Surrogate-model predictions

Compound & Functional & Interfacial work of separation [J/m^2] \\
\hline
BaZrO$_3$(100) [Pm$\bar{3}$m]/CsBr(110) [Pm$\bar{3}$m] & ML-predicted r²SCAN+rVV10 & 0.64 \\
P4/mbm RbAlF4(001) on Cmcm CaPtO3(110) & ML-predicted r²SCAN+rVV10 & 0.23 \\